ML-r2SCANh gives Lu2Ti2O7 (P21) a predicted bandgap of 4.39 eV.
ML-r2SCAN with HSE06 band edges gives La on ZnO(0001) (remark: this method failed a lab check) a ΦBn of -0.10 eV.
ML-DFT-r2SCAN gives a film of HfSi on amorphous Al2O3, with 2 interfacial O atoms per nm² (remark: a learned potential made the glass) a work of separation W_sep without relaxation of 2.49 J m-2.
ML-DFT-r2SCAN predicts that TiZn3 on GaP(110) has a specific interfacial energy of 0.54 J m-2.
ML-RPBE predicts that the (101) surface of Pa3B (P4/mmm) has a RPBE ΔE_ads(*S) of -3.09 eV.
ML-DFT-r2SCAN gives Zn in the Ta matrix (T = 550 K) a ΔG_seg at grain boundaries of -0.81 eV.
ML-r2SCAN+U gives a neutral O vacancy in CaNi3O4 (Pm-3m) (O-rich) a formation enthalpy of 4.46 eV.
ML-DFT-r2SCAN gives AcGaSiN (P4/nmm) an intraband plasma frequency of 4.45 eV.
ML-r2SCAN+rVV10 with HSE06 band edges gives Zr(0001) on Al2O3(100) (β-gallia structure) a ΦBn of 1.83 eV.
ML-r2SCAN+U gives Gd3UO4Cl4 (Pmm2) (at 300 K) a monoisotopic lattice thermal conductivity of 3.6 W m-1 K-1.
ML-DFT-r2SCAN gives C7H12Cl3NO4 (#2) (remark: without LO-TO splitting) a highest-frequency Γ mode without LO–TO splitting of 3398 cm⁻¹.
ML-r2SCAN+rVV10 with HSE06 band edges predicts that the MoSSe monolayer (Se side down)/TiS2 interface (remark: this method failed a lab check) has a ΦBn of 1.81 eV.
ML-DFT-HSE06 predicts that the (100) NaCaPO4 surface (#62) (from the bulk band edges) has an ionization energy of 5.77 eV.
ML-PBEsol with spin–orbit coupling predicts that YSr2Mg (I4/mcm) has an electrical resistivity at 300 K of 66 uOhm cm.
ML-r2SCAN on a learned potential's paths predicts that Te vacancy diffusion in ordered Sn0.2Ge0.8Te0.8Se0.2 (#160) (ion charge: 1, path: the easiest) has a migration barrier of 1.01 eV.
an ML model of a learned potential gives amorphous As58Y42 oxynitride with 23% N a volumetric mass density of 4.70 g/cm3.